Surrogate-model predictions for known or invented materials (not first-principles results)

Ge$_{6}$As$_{54}$Se$_{40}$ glass (at.%) was studied in ML-hybrid DFT (HSE06) (remark: a learned potential made the glass), where its estimated band gap excluding tail states equals 1.98 eV. amorphous Si38Ta35Mg23Al4 oxide was studied in ML-DFT (r2SCAN) (remark: a learned potential made the glass), where its estimated band gap (tail states included) equals 3.90 eV. Within ML-hybrid DFT (HSE06), (SiO$_{2}$)$_{0.684}$(Al$_{2}$O$_{3}$)$_{0.25}$(Y$_{2}$O$_{3}$)$_{0.066}$ glass (remark: a learned potential made the glass) is found to have an estimated band gap (tail states included) of 5.74 eV. Within ML-hybrid DFT (HSE06), Mg$_{6}$Ge$_{27}$Sb$_{5}$Te$_{8}$Se$_{54}$ glass (at.%) (remark: a learned potential made the glass) is found to have an estimated band gap excluding tail states of 2.08 eV.